Approximate values: calculated results with some random noise added.

The approximate r2SCAN+rVV10 work of separation for Sb2S3(100) covered by TiO2(112) [I41/amd] is 0.39 J/m^2.
Note that the approximate r2SCAN+rVV10 work of separation for Pt(111) deposited on TiO2-ended cubic perovskite-type SrTiO3(001) (remark: this method failed a lab check: a work of adhesion's change between two substrates) is 1.4 J/m^2.
We report the approximate r2SCAN+rVV10 work of separation for NaErS2(10-14) covered by TiAl(110) (remark: this method failed a lab check: work of separation) as about 1.61 J/m^2.
Using approximate r2SCAN+rVV10, we find that the work of separation for Pnma Pt2Ge3(100) on P63/mmc MoTe2(0001) (remark: this method failed a lab check: work of separation) is about 1.5 J/m^2.
The predicted work of separation for SiC2N4(111) covered by NbSe2(0001) (remark: this method failed a lab check: work of separation), using approximate r2SCAN+rVV10, is about 1.2 J/m^2.
